Predictions of a model fitted to DFT:

Crystal & Space group & Method & Shear elastic modulus [GPa] \\
\hline
Zr21Lu6C26 & #225 & ML-r2SCAN meta-GGA & 150 \\
Ag3SnF7 & Cm & ML-r2SCAN meta-GGA & 9.0 \\
Li12Na3RbGe4O16 & #87 & ML-r2SCAN meta-GGA & 38.4 \\
SbBO3 & R-3c & ML-r2SCAN meta-GGA & 47.7 \\
Al2GaPdPt & C2 & ML-r2SCAN meta-GGA & 60 \\
PtOsZr2Sb2 & #11 & ML-r2SCAN meta-GGA & 55 \\
NbKO2 & #187 & ML-r2SCAN meta-GGA & 97 \\
Pb6SiO8 & #159 & ML-r2SCAN meta-GGA & 17.6 \\
NbTi4Ta3 & #123 & ML-r2SCAN meta-GGA & 38.0 \\
Y2CuAu3 & P4mm & ML-r2SCAN meta-GGA & 35.6 \\
Fe2Co3Te4 & #84 & ML-r2SCAN meta-GGA & 18.2 \\
Co2I3Br & #8 & ML-r²SCAN+rVV10 & 9.4 \\